{"formula": "ML MoSe2/Nb2CS2", "xc": "ML-r2SCAN+rVV10 with HSE06 band edges", "remark": "this method failed a lab check", "Schottky barrier height for electrons [eV]": 1.64}
{"formula": "Sr3SnSeO3", "sg": "Cm", "xc": "ML-HSE06", "predicted energy band gap [eV]": 2.21}
{"formula": "YMgPO2N2", "sg": "Pnma", "case": "T = 300 K", "xc": "ML-r²SCAN", "isotopically pure lattice thermal conductivity [W m-1 K-1]": 7.6}
{"formula": "Na3FeTe2O9", "sg": "C2/m", "xc": "ML-r2SCAN+U", "remark": "without LO-TO splitting", "highest Γ-point phonon frequency [cm-1]": 806}
{"formula": "a-SiO2/a-HfO2 interface with Ca–Sc oxide interlayer (cation ratio 50:50)", "xc": "ML-r²SCAN", "remark": "a learned potential made the glass; this method failed a lab check; the HfO2 is largely crystalline", "Vth change [V]": -0.524}
{"formula": "YTi2Fe9Si3", "sg": "P1", "xc": "ML-r²SCAN", "predicted energy band gap [eV]": 0.00}
{"formula": "IrAl4", "sg": "C2/m", "xc": "ML-r²SCAN", "modulus of rigidity (G) [GPa]": 68}
{"formula": "K0.5Ag0.5NbO3/K0.5Na0.5TaO3 heterojunction on BaTiO3(001)", "xc": "an ML model of a dielectric-dependent hybrid + spin-orbit coupling", "remark": "this method failed a lab check", "barrier height for holes going from K0.5Ag0.5NbO3 to K0.5Na0.5TaO3 [eV]": 0.46}
{"formula": "In–Sn–Al–Zn–O glass (26.9 at.% In, 7 at.% Sn, 3.1 at.% Al, 1.9 at.% Zn and 61 at.% O)", "xc": "ML-r2SCAN+rVV10", "remark": "a learned potential made the glass", "modulus of elasticity [GPa]": 113}
{"formula": "Zr", "sg": "P63/mmc", "case": "Mn in dilute solid solution", "xc": "ML-r²SCAN", "enthalpy of solution from the pure element [eV]": 0.36}
{"formula": "cubic CaS(100)/trigonal GeO2(10-11)", "xc": "ML-r2SCAN+rVV10 with HSE06 band edges", "barrier height for holes going from CaS to GeO2 [eV]": 2.42}
{"formula": "PbTaS2", "sg": "P-6m2", "case": "(11-20)-oriented surface", "xc": "an ML model of the study of adsorption in HSE06+D4 (starting from r2SCAN's structures)", "H2O adsorption energy (HSE06+D4) [eV]": -1.10}
{"formula": "Ga3AsP2", "sg": "P63mc", "case": "(10-10)-oriented surface", "xc": "ML-r²SCAN", "ionisation energy [eV]": 5.32}
{"formula": "BiPO4", "sg": "Pmn21", "xc": "ML-r²SCAN", "static relative permittivity": 30.6}
{"formula": "Mg3N2", "sg": "P-3m1", "case": "(0001)-oriented surface", "xc": "ML-r²SCAN", "ionisation energy [eV]": 3.33}
{"formula": "Ti4AgIn3", "sg": "I4/mmm", "case": "(001)-oriented surface", "xc": "ML-r²SCAN", "E_vac − E_F [eV]": 4.05}